Within ML-r²SCAN, HfNb2Fe6Sn3 in Immm is found to have a resistivity times mean free path along best axis of 23.7 ×10⁻¹⁶ Ω m².